Estimated by a model fitted to DFT

AgLaOS(001) on top of InGaO3(11-20) by ML-estimated r2SCAN+rVV10 -> work of separation 1.28 J/m²
Ibam Na3AgO2(001) on Cmc21 Bi2SiO5(100) by ML-estimated r2SCAN+rVV10 -> work of separation 0.68 J/m²
Pm-3m LaSn3(110) on Fm-3m Pb(111) by ML-estimated r2SCAN+rVV10 -> work of separation 1.06 J/m²
cubic ZrO2(110) on top of ZrS3(001) by ML-estimated r2SCAN+rVV10 -> work of separation 0.63 J/m²
Pd(111)/BiOCl(001) interface by ML-estimated r2SCAN+rVV10 (remark: this method failed a lab check: a work of adhesion's change between two substrates) -> work of separation 0.6 J/m²
TbTe(100) on top of LaCuOSe(102) by ML-estimated r2SCAN+rVV10 (remark: this method failed a lab check: work of separation) -> work of separation 0.79 J/m²
P-4m2 InGaSb2(001) [zincblende (100)] on R-3m NaRhO2(10-14) by ML-estimated r2SCAN+rVV10 -> work of separation 1.29 J/m²
LaPt2(111) on top of Si(110) by ML-estimated r2SCAN+rVV10 (remark: this method failed a lab check: work of separation) -> work of separation 2.99 J/m²
P63/mmc Zr(0001) on Fm-3m BaS(100) by ML-estimated r2SCAN+rVV10 (remark: this method failed a lab check: work of separation) -> work of separation 1.18 J/m²
Th(100) on top of Gd2Ti2O7(100) by ML-estimated r2SCAN+rVV10 (remark: this method failed a lab check: work of separation) -> work of separation 2.09 J/m²
ZrSi(010) on top of Gd3GaO6(110) by ML-estimated r2SCAN+rVV10 (remark: this method failed a lab check: work of separation) -> work of separation 0.85 J/m²
InTe(100) on top of FeNi3(111) by ML-estimated r2SCAN+rVV10 -> work of separation 1.92 J/m²
RbDyS2(10-14) on top of RbLuO2(10-14) by ML-estimated r2SCAN+rVV10 -> work of separation 0.8 J/m²
Immm Nb3B4(101) on Fm-3m Ir(100) by ML-estimated r2SCAN+rVV10 -> work of separation 5.81 J/m²
Nb6C5(110) on top of FeSn(10-10) by ML-estimated r2SCAN+rVV10 -> work of separation 2.69 J/m²
P-6m2 MoP(0001) on C2/c BiO2(100) by ML-estimated r2SCAN+rVV10 (remark: this method failed a lab check: work of separation) -> work of separation 3.73 J/m²
Im-3m Cr(111) on P63/mmc BN(0001) by ML-estimated r2SCAN+rVV10 (remark: this method failed a lab check: work of separation) -> work of separation 0.14 J/m²
F-43m GaSb(110) on P-3m1 Mg3Nb6O11(11-20) by ML-estimated r2SCAN+rVV10 -> work of separation 1.24 J/m²
Bi2S3(100) on top of K2HgO2(001) by ML-estimated r2SCAN+rVV10 -> work of separation 0.25 J/m²
Tl(10-10) on top of rhombohedral LaAlO3(01-12) by ML-estimated r2SCAN+rVV10 (remark: this method failed a lab check: work of separation) -> work of separation 0.92 J/m²
Cmc21 Si2N2O(110) on Pnma SnS(100) by ML-estimated r2SCAN+rVV10 -> work of separation 0.8 J/m²
Ag3Sn(001) on top of BaS3(100) by ML-estimated r2SCAN+rVV10 (remark: this method failed a lab check: work of separation) -> work of separation 0.69 J/m²
MoB(001) on top of Co2Al9(001) by ML-estimated r2SCAN+rVV10 -> work of separation 4 J/m²
Nb3Se4(11-20) on top of Nb5Se4(110) by ML-estimated r2SCAN+rVV10 -> work of separation 0.59 J/m²
Pd4Se(100) on top of Si(100) by ML-estimated r2SCAN+rVV10 (remark: this method failed a lab check: work of separation) -> work of separation 3.89 J/m²
TaB(001) on top of Ag3Sn(021) by ML-estimated r2SCAN+rVV10 -> work of separation 2.63 J/m²
ZnCN2(110) on top of AgAlSe2(110) by ML-estimated r2SCAN+rVV10 -> work of separation 0.48 J/m²
Ca(111)/Ta-terminated Ta2N(0001) interface by ML-estimated r2SCAN+rVV10 (remark: this method has passed no lab check, and failed one on pairs that react) -> work of separation 2.46 J/m²
P63mc ZnO(11-20) on P21/c LaTaO4(100) by ML-estimated r2SCAN+rVV10 -> work of separation 1.07 J/m²
P63/mmc LaSeF(10-10) on Fm-3m NaCl(100) by ML-estimated r2SCAN+rVV10 -> work of separation 0.21 J/m²
PtTe(0001) on top of HfH2(112) by ML-estimated r2SCAN+rVV10 -> work of separation 1.46 J/m²
ScPtSb(110) on top of Ca3SiO(001) by ML-estimated r2SCAN+rVV10 -> work of separation 1.65 J/m²